Surrogate-model predictions

Compound  Method  Remark  Work of separation [J/m²]
Ca₃SnO(110) [Pm-3m]/Sc₂O₃(110) [Ia-3]  ML-estimated r²SCAN+rVV10  -  1.31
TiGa₃(112) [I4/mmm]/Ti(10-11) [P6₃/mmc]  ML-estimated r²SCAN+rVV10  -  3.68
Rh(001) on a rock salt-type ZrC(110) substrate  ML-estimated r²SCAN+rVV10  this method has passed no lab check, and failed one on pairs that react  5.16
Ru(10-10) [P6₃/mmc]/NiAs(10-10) [P6₃/mmc]  ML-estimated r²SCAN+rVV10  -  3.24
Cd(0001) on an orthorhombic perovskite-type LaScO₃(001) substrate  ML-estimated r²SCAN+rVV10  this method failed a lab check: a work of adhesion's change between two substrates  0.61
Pd₃S(001) [Cmcm]/AuZn(111) [Pm-3m]  ML-estimated r²SCAN+rVV10  -  2.74
CuAl(10-1) [C2/m]/Sr₂Ge(010) [Pnma]  ML-estimated r²SCAN+rVV10  this method failed a lab check: work of separation  1.84
P3121 Te(10-10) on F-43m SiC(110)  ML-estimated r²SCAN+rVV10  -  1.32
PtSn₂(111) [Fm-3m]/Zr₂N₂S(0001) [P6₃/mmc]  ML-estimated r²SCAN+rVV10  this method failed a lab check: work of separation  0.72
P42/mnm TaO2(101) on P3121 AlPO4(0001)  ML-estimated r²SCAN+rVV10  this method failed a lab check: work of separation  2.04
Pnma SrSnO3(001) on P63/mmc WSe2(0001)  ML-estimated r²SCAN+rVV10  -  0.41
Mg(0001) on a TaN-ended TaN(0001) (ε-TaN type) substrate  ML-estimated r²SCAN+rVV10  this method has passed no lab check, and failed one on pairs that react  2.8
Pm-3m FeCo(110) on P-3m1 HfS2(0001)  ML-estimated r²SCAN+rVV10  this method failed a lab check: work of separation  1.32
HfTe₃(001) [P2₁/m]/NbN(10-12) [P-6m2]  ML-estimated r²SCAN+rVV10  -  1.92
Sr(001) on a zircon-type YVO₄(100) substrate  ML-estimated r²SCAN+rVV10  this method failed a lab check: a work of adhesion's change between two substrates  1.1
P212121 BeO2H2(101) on Pa-3 RuTe2(111)  ML-estimated r²SCAN+rVV10  -  0.39
P4/mmm MnPd(101) on Fm-3m Ag(100)  ML-estimated r²SCAN+rVV10  -  2.36
NbTe₄(110) [P4/mcc]/MoP(10-10) [P-6m2]  ML-estimated r²SCAN+rVV10  -  0.57
I41md TaAs(103) on P63/mmc Ti3AlC2(0001)  ML-estimated r²SCAN+rVV10  -  3.75
Pmc21 AlGaN2(100) [wurtzite (11-20)] on Aem2 Bi2TeO5(100)  ML-estimated r²SCAN+rVV10  -  1.12
ErMg(111) [Pm-3m]/RhSi(110) [P2₁3]  ML-estimated r²SCAN+rVV10  -  3.31
Nb₂GaC(0001) [P6₃/mmc]/Pb(111) [Fm-3m]  ML-estimated r²SCAN+rVV10  -  2.65
Al(001) on Hf-ended HfB2(0001) (aluminium diboride structure)  ML-estimated r²SCAN+rVV10  this method has passed no lab check, and failed one on pairs that react  4.04
TmTl(111) [Pm-3m]/BaAgP(0001) [P6₃/mmc]  ML-estimated r²SCAN+rVV10  this method failed a lab check: work of separation  1.32